Rough figures, taken from calculations and perturbed at random.

The approximate HSE06 value of the E(solute at interface) − E(solute in bulk Si₀.₇₅Ge₀.₂₅) for Sn_Ge or Sn_Si at the Si₀.₇₅Ge₀.₂₅/Si(110) interface (impurity sheet density 1.19×10¹⁴ cm⁻²) (remark: the alloy is an ordered stand-in) is 0.00 eV.
With exchange and correlation described by approximate r2SCAN, the E(solute at interface) − E(solute in bulk InP) for the In₀.₅Al₀.₅As/InP(001) heterojunction with an interfacial Cu interstitial (impurity sheet density 1.43×10¹⁴ cm⁻²) is -0.1 eV.
Estimated segregation energy relative to bulk silicon for Ga in place of Ge or Si at the interface of Ge on Si(001) (1.69×10¹⁴ per cm²) (approximate HSE06): about -0.60 eV.
The short answer is that the approximate HSE06 segregation energy relative to bulk silicon for the O interstitial at the interface between Ge and the Si(001) substrate (impurity sheet density 1.69×10¹⁴ cm⁻²) (remark: a nearly equal site gives another shift) is about -0.10 eV.
Method: approximate r2SCAN; property: segregation energy relative to bulk germanium; structure: Al substituting for Ge or Si at the interface of Ge grown on Si₀.₂₅Ge₀.₇₅(001) (impurity sheet density 0.79×10¹⁴ cm⁻²) (remark: the alloy is an ordered stand-in); value: 0.05 eV.
Checked the approximate r2SCAN E(solute at interface) − E(solute in bulk Al₀.₂₅Ga₀.₇₅N) for Bi_N at the Al₀.₂₅Ga₀.₇₅N/GaN(0001) interface (impurity sheet density 2.85×10¹⁴ cm⁻²) and got -0.45 eV.
Applied to Bi_N at the In₀.₂₅Ga₀.₇₅N/GaN(0001) interface (impurity sheet density 0.95×10¹⁴ cm⁻²), approximate r2SCAN gives the E(solute at interface) − E(solute in bulk GaN) as about -1.04 eV.
If you need the E(solute at interface) − E(solute in bulk In₀.₅Ga₀.₅As) for S_As at the In₀.₅Al₀.₅As/In₀.₅Ga₀.₅As(001) interface (impurity sheet density 1.44×10¹⁴ cm⁻²), approximate r2SCAN gives about 0.0 eV.
The approximate HSE06 functional places the E(solute at interface) − E(solute in bulk Si₀.₇₅Ge₀.₂₅) for In_Ge or In_Si at the Si₀.₇₅Ge₀.₂₅/Si(001) interface (impurity sheet density 1.69×10¹⁴ cm⁻²) (remark: the alloy is an ordered stand-in) at 0.0 eV.
The predicted segregation energy relative to bulk germanium for carbon substituted for germanium or silicon at the interface of Ge grown on Si(111) (impurity sheet density 1.95×10¹⁴ cm⁻²), using approximate HSE06, is about -0.2 eV.
[approximate r2SCAN] The E(solute at interface) − E(solute in bulk In₀.₅Al₀.₅As) for zinc incorporated on aluminum, gallium or indium sites at the interface between In₀.₅Al₀.₅As and the In₀.₅Ga₀.₅As(001) substrate (impurity sheet density 0.72×10¹⁴ cm⁻²) is about -0.10 eV.
